# Neural-network predictions for possibly hypothetical materials (not calculations)

When AcTi4N4 [#87] is calculated with ML-DFT-r2SCAN, the predicted band gap in the presence of spin-orbit coupling is 0.01 eV.
When CaCu2Sb6Pd2Cl6 [C222] is calculated with ML-DFT-r2SCAN, the predicted band gap in the presence of spin-orbit coupling is 0.58 eV.
We ran ML-r2SCAN+rVV10 on Na3Mo4SeS12 [P-3] and found that its predicted band gap in the presence of spin-orbit coupling is 0.40 eV.
We ran ML-DFT-r2SCAN on V6GaSb [#225] and found that its predicted band gap in the presence of spin-orbit coupling is 0.00 eV.
We ran ML-DFT-r2SCAN on Ba2Cu3Zn [#69] and found that its predicted band gap in the presence of spin-orbit coupling is 0.00 eV.
When Ag2SbTe2 [#11] is calculated with ML-DFT-r2SCAN, the predicted band gap in the presence of spin-orbit coupling is 0.00 eV.
We ran ML-DFT-HSE06 on K2SnNb3O8F [#8] and found that its predicted band gap in the presence of spin-orbit coupling is 0.64 eV.
When K7O2At3 [#139] is calculated with ML-DFT-r2SCAN, the predicted band gap in the presence of spin-orbit coupling is 1.12 eV.
When Ta2MnFe [#123] is calculated with ML-DFT-r2SCAN, the predicted band gap in the presence of spin-orbit coupling is 0.00 eV.
When SrLaNb2O3N3 [R3] is calculated with ML-DFT-HSE06, the predicted band gap in the presence of spin-orbit coupling is 2.48 eV.
We ran ML-DFT-r2SCAN on Ca2RuP2 [#12] and found that its predicted band gap in the presence of spin-orbit coupling is 0.01 eV.
We ran ML-DFT-r2SCAN on Mg3V5GaCu6Pt4 [P4mm] and found that its predicted band gap in the presence of spin-orbit coupling is 0.00 eV.
When YScSe3 [#194] is calculated with ML-DFT-HSE06, the predicted band gap in the presence of spin-orbit coupling is 1.14 eV.
When YGa3Po6 [#123] is calculated with ML-r2SCAN+rVV10, the predicted band gap in the presence of spin-orbit coupling is 0.00 eV.
We ran ML-DFT-HSE06 on Ag2Si3O7 [#36] and found that its predicted band gap in the presence of spin-orbit coupling is 3.51 eV.
When NaNb28TlCo7Ir7 [#156] is calculated with ML-DFT-r2SCAN, the predicted band gap in the presence of spin-orbit coupling is 0.00 eV.
We ran ML-DFT-r2SCAN on Zr3Rh2Zn4 [#12] and found that its predicted band gap in the presence of spin-orbit coupling is 0.00 eV.
When Eu3Si2P3Pd17 [#223] is calculated with ML-DFT-r2SCAN, the predicted band gap in the presence of spin-orbit coupling is 0.00 eV.
When K2SeO2Br4 [I4/mmm] is calculated with ML-DFT-HSE06, the predicted band gap in the presence of spin-orbit coupling is 2.40 eV.
When K4La3US8 [#12] is calculated with ML-r2SCAN+rVV10, the predicted band gap in the presence of spin-orbit coupling is 0.32 eV.
We ran ML-r2SCAN+rVV10 on Ba5Te6 [#12] and found that its predicted band gap in the presence of spin-orbit coupling is 1.27 eV.
When Pb2Ge2S6 [#14] is calculated with ML-DFT-HSE06, the predicted band gap in the presence of spin-orbit coupling is 2.50 eV.
We ran ML-DFT-r2SCAN on BeSnN2 [#33] and found that its predicted band gap in the presence of spin-orbit coupling is 1.99 eV.
We ran ML-DFT-r2SCAN on CdSnGeAsSb [#1] and found that its predicted band gap in the presence of spin-orbit coupling is 0.00 eV.
We ran ML-r2SCANh on YBi2VO7 [#74] and found that its predicted band gap in the presence of spin-orbit coupling is 2.31 eV.
We ran ML-DFT-HSE06 on HgAlTeBr [P-1] and found that its predicted band gap in the presence of spin-orbit coupling is 2.11 eV.
When Be2CON2 [P63mc] is calculated with ML-DFT-HSE06, the predicted band gap in the presence of spin-orbit coupling is 5.36 eV.
When Cs6BaF8 [#148] is calculated with ML-DFT-HSE06, the predicted band gap in the presence of spin-orbit coupling is 7.30 eV.
When Tl2ZrO3 [#11] is calculated with ML-r2SCAN+rVV10, the predicted band gap in the presence of spin-orbit coupling is 1.71 eV.
We ran ML-DFT-HSE06 on CHCsN2 [P212121] and found that its predicted band gap in the presence of spin-orbit coupling is 5.33 eV.
When ZrMn4Al8 [#139] is calculated with ML-DFT-r2SCAN, the predicted band gap in the presence of spin-orbit coupling is 0.00 eV.
We ran ML-DFT-HSE06 on HgC4Li2H4Cl2 [Imma] and found that its predicted band gap in the presence of spin-orbit coupling is 3.89 eV.